Surrogate-model predictions for real and hypothetical materials.

We ran ML-r2SCAN+rVV10 on amorphous 56Ga2O3–44In2O3 (mol%) (remark: a learned potential made the glass) and found that its formation energy is -1.91 eV/atom.